Surrogate-model predictions

Y on Si's site next to interstitial H in 3C-SiC (F-43m) was studied in estimated hybrid DFT (HSE06) (remark: shallow levels aren't counted), where its charge-state transition level (+/0) referenced to the VBM equals 0.09 eV.
S on N's site next to Ti on Ga's site in wurtzite GaN (P63mc) was studied in ML-hybrid DFT (HSE06) (remark: shallow levels aren't counted), where its charge-state transition level (2+/+) referenced to the VBM equals 2.01 eV.
A vacancy of O next to interstitial Cu in monoclinic HfO2 (P21/c) was studied in surrogate hybrid DFT (HSE06) (remark: shallow levels aren't counted), where its charge-state transition level (2−/3−) referenced to the VBM equals 5.59 eV.
Within surrogate DFT (r2SCAN), interstitial Nb (Nbᵢ) diffusion in hexagonal La₂O₃ (P-3m1) (q=+2) is found to have a migration barrier of 1.78 eV.